formula & functional & remark & work of interfacial separation per unit area [J/m2] \\
\hline
Cd(0001)/tugarinovite-type MoO$_{2}$(100) interface & ML-r²SCAN+rVV10 & this method failed a lab check & 0.81 \\
Pt(001) on Ca-ended CaZrO3(010) (orthorhombic perovskite structure) & ML-r²SCAN+rVV10 & this method failed a lab check & 1.50 \\